Surrogate-model predictions

α-quartz germanium oxide, Be_Ge–Cd_Ge center / ML-HSE06 hybrid DFT (remark: shallow levels aren't counted) / (-/0) charge transition level above the VBM 2.16 eV